These calculated values have been blurred a little, so none is exact

Task: estimate the approximate HSE06 result for hafnium at an aluminum site paired with a Si_Al substitution in wurtzite AlN (P63mc).
Answer: transition level below conduction band (+2/+1) 1.51 eV